# Estimates from a network trained on simulations for possibly hypothetical materials

## B6Te3Sb4 in P63/m, (11-23) surface
ML-DFT-r2SCAN results
surface formation energy: 0.51 J/m²

## MnRhSi in Pnma, (001) surface
ML-DFT-r2SCAN results
surface formation energy: 1.94 J/m²